Rough figures, taken from calculations and perturbed at random.

Checked the approximate HSE06 + SOC change in electron barrier height (ΔΦB,n) for substitutional Ga on Si site 1 (3 Ge and 1 Si neighbors) in layer 3 of the a-Ti0.50(Si,Ge)0.50/Si0.5Ge0.5 interface (sample 17) and got about 0.70 eV.
Next is H diffusing interstitially in rhombohedral yttrium oxyfluoride (R-3m, charge state +1), where approximate r2SCAN puts the upper limit on E_mig for 3D diffusion at about 2.1 eV.
Within the approximate r2SCAN+rVV10 with HSE06 band edges approximation, the hole Schottky barrier for a P63/mmc Zr2InN (0001)/Imma MgB7 (001) Schottky contact (remark: this method failed a lab check: a barrier's change between two metals on one substrate) takes the value 1.58 eV.
The approximate r2SCAN+rVV10 with HSE06 band edges conduction band offset ΔEc (positive if lower in Bi2Te3) for Fm-3m PbTe (111) deposited on R-3m Bi2Te3 (0001) is about 0.37 eV.
According to approximate HSE06, the metastable double acceptor level (-1/-2) above Ev for substitutional Zr on the Al site adjacent to substitutional C on the Al site in sapphire (alumina) (remark: C_Al–Zr_Al(-2) has rearranged away from the named sites; the host may rearrange around C_Al–Zr_Al(-2)) equals 5.53 eV.
Entry for S substituting for As or P at the In0.5Al0.5As/InP(001) interface (areal density 1.43 × 10¹⁴ cm⁻²): approximate r2SCAN E_seg (relative to bulk InP) = -0.03 eV.
Property: triple acceptor level (-2/-3) above Ev; system: substitutional Mg on the Si site adjacent to substitutional B on the C site in 4H-silicon carbide (remark: B_C–Mg_Si can rearrange into a lower defect); approximate r2SCAN value: 2.80 eV.
The E_seg (from bulk Ge) for substitutional Se on the Ge site at the GaAs/Ge(110) interface (areal density 1.46 × 10¹⁴ cm⁻²), according to approximate HSE06, is -0.39 eV.
Entry for Al migration by the vacancy mechanism in Ru (P63/mmc, hcp, on Ru's site, paired with a vacancy of Ru): approximate r2SCAN activation energy for diffusion = 4.46 eV.
Property: bulk-to-site segregation energy; system: Se for Si in plane 1 (site 2, with 2 Ti and 3 Si as neighbours) at a contact of amorphous Ti0.50Si0.50 on Si, sample 13; approximate r2SCAN (Ansatz, on VASP's structure) value: about -1.56 eV.
Here the most negative segregation energy for Pd-doped hcp-Co at 800 K is given by approximate r2SCAN as -0.27 eV.
Note that the approximate r2SCAN activation energy for diffusion for vacancy-mediated Ge diffusion on the Co sublattice in hcp cobalt (P63/mmc) is 2.66 eV.
The predicted Eb ((P_Si–Sc_Si)^0 formed from P_Si^+1 + Sc_Si^-1, > 0 is attractive) for substitutional Sc on the Si site adjacent to substitutional P on the Si site in 4H-silicon carbide, using approximate HSE06, is about 0.7 eV.
For the 3D migration barrier of K diffusing interstitially in diamond-cubic silicon (Fd-3m, charge state +1), approximate r2SCAN yields about 1.3 eV.
For a system consisting of substitutional La on the Hf site adjacent to substitutional C on the O site in ferroelectric orthorhombic hafnium oxide, the approximate r2SCAN lowest total energy found for defects 4.42 Å apart minus that of the nearest pair in the -3 charge state is -0.4 eV.
